Machine-learning estimates, not calculations

Crystal  Functional  Remark  Interfacial work of separation [J/m2]
NaRhO₂(101̄4) [R3̄m] with a CuRhO₂(011̄2) [R3̄m] overlayer  ML-r2SCAN+rVV10  -  2.6
Hf(0001) [P6₃/mmc] with a Ti₃Al(202̄1) [P6₃/mmc] overlayer  ML-r2SCAN+rVV10  -  4.1
IrAs₃(110) [Im3̄] with a W(110) [Im3̄m] overlayer  ML-r2SCAN+rVV10  this method failed a lab check: work of separation  3.3
I-4 Zr3Te(101) on I4/mmm SrGa4(101)  ML-r2SCAN+rVV10  -  2.6